{"formula": "B12 O19 Pb1", "sg": "P6_3/mmc, No. 194", "xc": "ML-hybrid DFT (HSE06)", "high-frequency dielectric constant": 2.61}
{"formula": "TaAlSi3O8", "sg": "P2/c", "xc": "ML-DFT (r2SCAN)", "high-frequency dielectric constant": 3.26}